monoclinic LuHf2O5I (P2_1/c, #14); ML-r2SCAN meta-GGA; electronic permittivity 4.40
tetragonal Ca2TiCu8Si2Rh2 (P4mm, #99); ML-r2SCAN meta-GGA; plasma frequency 3.55 eV
BaMoO3 (111)/SrMg2As2 (0001) contact; ML-r²SCAN+rVV10 with HSE06 band edges (remark: this method failed a lab check); electron barrier 0.76 eV
amorphous Sc0.9Al0.1O1.5 on Si; ML-r²SCAN with hybrid band edges (remark: a learned potential made the glass; this method failed a lab check); electron barrier 1.62 eV